Machine-learning estimates for known or invented materials (not simulated directly).

When a Ti-for-Zn substitution in monoclinic ZnBe2Se3 (Cc) (in the growth that favours it most) is calculated with ML-r2SCAN with HSE06 band edges (remark: further charges may be stable), the defect formation energy at mid-gap is 1.66 eV.

When amorphous 87SiO2-9.3TiO2-3.6Al2O3 (mol%) is calculated with ML-HSE06 (remark: a learned potential made the glass), the estimated E_gap (incl. tail states) is 5.00 eV.

When orthorhombic TlMnPO4·6H2O (Pmn21) is calculated with ML-r2SCAN+rVV10, the hole effective mass is 18.7 m₀.

When amorphous S93Al7 oxynitride with 85% N is calculated with ML-r2SCAN+rVV10 (remark: a learned potential made the glass), the modulus of elasticity is 64 GPa.

We ran ML-HSE06 on trigonal K2ZrAs2O6 (P-3m1) and found that its high-frequency relative permittivity is 3.17.

We ran ML-r²SCAN on orthorhombic La2MnRh3 (Cmcm) and found that its estimated energy band gap is 0.00 eV.

We ran ML-r2SCAN+rVV10 on monoclinic Ca9La3Bi10Au2 (Pm) and found that its formation energy from the elements is -1.06 eV per atom.

When the (10-1) monoclinic Si6Ge2N surface (C2/m) is calculated with ML-r²SCAN, the workfunction is 4.80 eV.

We ran ML-r²SCAN on the dilute limit of Zr doping in cubic Au (Fm-3m) and found that its solution energy E_sol (elemental solute reference) is -1.84 eV.

When the interface of In0.375Ga0.625As with In0.4375Ga0.5625P grown on GaAs(001) is calculated with ML-HSE06 + spin-orbit coupling (remark: this method failed a lab check), the Ec(In0.4375Ga0.5625P) - Ec(In0.375Ga0.625As) is 0.54 eV.

When monoclinic Ag3As7S3O9 (P21) is calculated with ML-HSE06, the high-frequency relative permittivity is 4.19.

We ran ML-r2SCAN+U on ZrSc2V10Bi3O24 (P-1) (remark: without LO-TO splitting) and found that its top zone-centre optical mode is 715 cm^-1.

When cubic FeNi3(111) on InSe(0001) [P-6m2] is calculated with ML-r2SCAN+rVV10 (remark: this method failed a lab check), the work of separation is 0.95 J/m2.

When the (100) surface of PdPt (P4/mmm) is calculated with ML-r²SCAN, the workfunction is 5.08 eV.

We ran ML-r²SCAN on the (010) orthorhombic FeSbO4 surface (Cmmm) and found that its energy of adsorption of CO (r²SCAN meta-GGA) is -0.38 eV.

When orthorhombic Sr2TiO4 (Pna21) is calculated with ML-r²SCAN, the static dielectric constant ε0 is 14.9.

When Ge interstitial migration in orthorhombic TiGeSi (Cmcm) (path: the easiest) is calculated with ML-r2SCAN on a learned potential's paths, the activation barrier for hopping is 0.43 eV.

We ran ML-r2SCAN+rVV10 with HSE06 band edges on tetragonal Mo2B(001) on top of rhombohedral InTe(0001) (remark: this method failed a lab check) and found that its electron barrier height is 0.46 eV.

We ran an ML model of a learned potential on amorphous 49.5Al2O3-44.7La2O3-5.8SiO2 (mol%) and found that its density is 4.67 g/cc.

When orthorhombic Rb2C2O4 (Pbam) is calculated with ML-r2SCAN+rVV10, the modulus of rigidity is 13.6 GPa.

When orthorhombic Ca4Zr3O10 (Pbca) is calculated with ML-r²SCAN, the clamped-ion permittivity ε∞ computed with the r2SCAN functional is 4.08.

When tetragonal NaInSn2P4 (I-4) is calculated with ML-r²SCAN, the clamped-ion permittivity ε∞ computed with the r2SCAN functional is 9.5.

When the interface between Zr(0001) and LiAlO2(100) is calculated with ML-r2SCAN+rVV10 with HSE06 band edges, the electron barrier height is 1.70 eV.

When K0.5Ag0.5NbO3/KTa0.25Nb0.75O3 on GdScO3(001) is calculated with an ML model of a dielectric-dependent hybrid + spin-orbit coupling (remark: this method failed a lab check), the Ec(KTa0.25Nb0.75O3) - Ec(K0.5Ag0.5NbO3) is -0.01 eV.

When the (001) surface of BaLaAlS4 (P21/m) (from the bulk band edges) is calculated with ML-r²SCAN, the valence band maximum below the vacuum level is 3.55 eV.

When the (211) surface of Zr4GeP3 (Pm-3m) is calculated with ML-RPBE, the ΔE_N (RPBE) is -0.53 eV.

We ran ML-HSE06 on hexagonal Pr6MoO12 (P63cm) and found that its high-frequency relative permittivity is 4.15.

When the Re3Ti/SiO2 interface is calculated with ML-r²SCAN (remark: a learned potential made the glass), the unrelaxed work of separation is 2.28 J/m2.

When tetragonal Th7ScGa5Pd7 (P4/mbm) is calculated with ML-r²SCAN, the formation energy from the elements is -0.81 eV per atom.

We ran ML-r²SCAN on amorphous Si72Li18B10 oxynitride with 62% N (remark: a learned potential made the glass) and found that its ε(0) is 7.10.

When Zr2CdAs5Pd3 (Pnnm) is calculated with ML-r²SCAN, the modulus of rigidity is 42.0 GPa.

We ran ML-r2SCAN+rVV10 on cubic LaH2(111) on trigonal Si3N4(10-10) (remark: this method failed a lab check) and found that its work of separation is 2.64 J/m2.